Surrogate-model predictions

| Formula | Functional | Remark | Interfacial work of separation [J m⁻²] |
|---|---|---|---|
| I41/amd Mo2N(101) on P63mc BeO(11-20) | ML-estimated r2SCAN+rVV10 | this method failed a lab check: work of separation | 1.33 |
| V2O5(001) [P21/m] with a Ti2Se(110) [Pnnm] overlayer | ML-estimated r2SCAN+rVV10 | this method failed a lab check: work of separation | 4.13 |
| I-4 Cu2ZnSnS4(100) on P-4m2 Ga2AsP(001) [zincblende (100)] | ML-estimated r2SCAN+rVV10 | - | 0.88 |
| MoP(10-11) [P-6m2] with a ZrTe2(0001) [P-3m1] overlayer | ML-estimated r2SCAN+rVV10 | - | 1.09 |
| Ti3AlC2(0001) [P63/mmc] with a Ti3B4(001) [Immm] overlayer | ML-estimated r2SCAN+rVV10 | - | 3.14 |
| TaS2(0001) [P63/mmc] with a Sr2Ru3O10(100) [C2/m] overlayer | ML-estimated r2SCAN+rVV10 | - | 0.51 |
| YNi2(111) [Fd-3m] with a Sb(0001) [R-3m] overlayer | ML-estimated r2SCAN+rVV10 | - | 1.91 |
| MnTiO3(01-12) [R-3] with a Sc2C(0001) [P-3m1] overlayer | ML-estimated r2SCAN+rVV10 | this method failed a lab check: work of separation | 2.9 |
| AgScSe2(10-14) [P-3m1] with a NbPd3(001) [I4/mmm] overlayer | ML-estimated r2SCAN+rVV10 | this method failed a lab check: work of separation | 2.06 |
| SrO(100) [Fm-3m] with a Ge4As2Te7(0001) [R-3m] overlayer | ML-estimated r2SCAN+rVV10 | - | 0.39 |
| P42/mnm MnO2(110) on F-43m SiC(110) | ML-estimated r2SCAN+rVV10 | - | 2.17 |
| I4/mcm Mo2B(211) on C2/m GaTe(20-1) | ML-estimated r2SCAN+rVV10 | this method failed a lab check: work of separation | 1.17 |
| Cd(10-11) [P63/mmc] with a CoGa(110) [Pm-3m] overlayer | ML-estimated r2SCAN+rVV10 | - | 2.06 |
| Pmmn RuB2(100) on Fm-3m ThN(111) | ML-estimated r2SCAN+rVV10 | - | 3.8 |
| LaRh2(111) [Fd-3m] with a PdCoO2(01-15) [R-3m] overlayer | ML-estimated r2SCAN+rVV10 | - | 3 |
| Pd2Si(10−11)–Pd(111) interface | ML-estimated r2SCAN+rVV10 | this method has passed no lab check, and failed one on pairs that react | 3.29 |
| NaBr(110) [Fm-3m] with a Ti2N(111) [P42/mnm] overlayer | ML-estimated r2SCAN+rVV10 | this method failed a lab check: work of separation | 0.72 |
| Ca2Ta2O7(110) [Fd-3m] with an InP(110) [F-43m] overlayer | ML-estimated r2SCAN+rVV10 | - | 0.44 |
| Pm-3m BaNbO3(110) on Pn-3m Cu2O(110) | ML-estimated r2SCAN+rVV10 | this method failed a lab check: work of separation | 1.4 |
| YMg(100) [Pm-3m] with a Sb2Te(0001) [P-3m1] overlayer | ML-estimated r2SCAN+rVV10 | - | 2.93 |
| Ni3Se2(01-12) [R32] with a Hf2S(0001) [P63/mmc] overlayer | ML-estimated r2SCAN+rVV10 | - | 3.44 |
| BaSnF6(11-20) [R-3] with a Mg2Sn(111) [Fm-3m] overlayer | ML-estimated r2SCAN+rVV10 | - | 0.66 |
| GdScO3(110) [Pnma] with an YFeO3(110) [Pnma] overlayer | ML-estimated r2SCAN+rVV10 | - | 3.96 |
| P4/nmm PaAs2(001) on Fm-3m YSe(100) | ML-estimated r2SCAN+rVV10 | - | 1.62 |